compound & functional & remark & density [g/cm³] \\
\hline
a-Ge–Si–S (7 at.% Ge, 42 at.% Si and 51 at.% S) & ML-r2SCAN+rVV10 & a learned potential made the glass & 2.22 \\
Co–W–B metallic glass (55 at.% Co, 7 at.% W and 38 at.% B) & ML-r²SCAN & a learned potential made the glass & 9.12 \\
a-Ge–Si–Te (28 at.% Ge, 26 at.% Si and 46 at.% Te) & ML-r2SCAN+rVV10 & a learned potential made the glass & 4.72 \\
amorphous Sc42Hf37Sr21 oxide & ML-r2SCAN+rVV10 & a learned potential made the glass & 6.12 \\